Crystal & Functional & Remark & Ideal work of separation [J/m2] \\
\hline
I4/mmm MoSi2(001) on P-3m1 Ba5Ta4O15(0001) & ML-r2SCAN+rVV10 & this method failed a lab check & 0.57 \\
rhombohedral ZnPtF$_6$(01-12) deposited on cubic TiC(100) & ML-r2SCAN+rVV10 & this method failed a lab check & 0.94 \\
R-3m Bi(0001) on P4/mmm Ba2Nb5O9(001) & ML-r2SCAN+rVV10 & this method failed a lab check & 0.75 \\
tetragonal Sr$_4$P$_2$O(001) deposited on tetragonal Zr$_3$GeO$_8$(001) & ML-r2SCAN+rVV10 & this method failed a lab check & 1.18 \\
tetragonal CoGa$_3$(100) deposited on orthorhombic In$_4$Se$_3$(010) & ML-r2SCAN+rVV10 & this method failed a lab check & 0.89 \\
cubic LaZn(110) deposited on rhombohedral TlBiS$_2$(0001) & ML-r2SCAN+rVV10 & this method failed a lab check & 1.59 \\
P42/mnm MgF2(110) on P21/c Ba2TiO4(10-1) & ML-r2SCAN+rVV10 & this method failed a lab check & 1.10 \\
trigonal PtSe$_2$(0001) deposited on cubic KF(100) & ML-r2SCAN+rVV10 & this method failed a lab check & 0.22 \\
cubic Al(111) deposited on tetragonal BaSnO$_3$(100) & ML-r2SCAN+rVV10 & this method failed a lab check & 2.18 \\
P63/mmc WSe2(0001) on P63/mmc CuScO2(11-20) & ML-r2SCAN+rVV10 & this method failed a lab check & 0.47 \\
Pm-3m FeCo(110) on Fd-3m Si(100) & ML-r2SCAN+rVV10 & this method failed a lab check & 3.32 \\
Im-3m W(110) on R-3m PtCoO2(01-12) & ML-r2SCAN+rVV10 & this method failed a lab check & 3.84 \\
trigonal Nd$_2$O$_2$S(0001) deposited on cubic TiC(100) & ML-r2SCAN+rVV10 & this method failed a lab check & 1.35 \\
cubic NaI(110) deposited on cubic CoGa(110) & ML-r2SCAN+rVV10 & this method failed a lab check & 0.67 \\
orthorhombic La$_2$TiO$_5$(010) deposited on tetragonal In(101) & ML-r2SCAN+rVV10 & this method failed a lab check & 0.81 \\
rhombohedral Ba$_2$PCl(10-14) deposited on tetragonal BaO$_2$(001) & ML-r2SCAN+rVV10 & this method failed a lab check & 0.71 \\
hexagonal BN(0001) deposited on cubic Ca$_3$BiN(100) & ML-r2SCAN+rVV10 & this method failed a lab check & 0.43 \\
cubic YP(100) deposited on rhombohedral GeS$_2$(0001) & ML-r2SCAN+rVV10 & this method failed a lab check & 0.57 \\
tetragonal TiSb$_2$(112) deposited on monoclinic ZnSiO$_3$(110) & ML-r2SCAN+rVV10 & this method failed a lab check & 1.07 \\
cubic Nb$_3$Te(111) deposited on orthorhombic PtF$_4$(110) & ML-r2SCAN+rVV10 & this method failed a lab check & 5.46 \\
cubic CaSe(100) deposited on cubic C(100), lattice match 2 & ML-r2SCAN+rVV10 & this method failed a lab check & 0.92 \\
monoclinic HgCdO$_2$(100) deposited on cubic Mg$_2$Sn(111) & ML-r2SCAN+rVV10 & this method failed a lab check & 1.55 \\
rhombohedral NiS(02-21) deposited on tetragonal BaTiO$_3$(100) & ML-r2SCAN+rVV10 & this method failed a lab check & 0.85 \\
cubic ZrRh$_3$(110) deposited on tetragonal BaTiO$_3$(210) & ML-r2SCAN+rVV10 & this method failed a lab check & 2.23 \\